Estimates, from a fitted model

For each compound: ML-estimated Poisson's ratio; ML-estimated energy of formation [eV per atom]; ML-estimated thermal conductivity [W/m·K]
Mn2S2O13 0.26 -1.1 3.35
Hf0.04Zr0.96N0.93 0.25 -1.9 68
Mn6GaGeC4 0.26 -0.11 5.7
Tb6P 0.27 -0.51 1.11
AlC4IrTi6 0.22 -0.9 10.5
H7C6OSe 0.32 -0.06 2.28
MoTiHfC3 0.21 -0.76 16.1
PdAl2Ce2 0.28 -0.70 4.40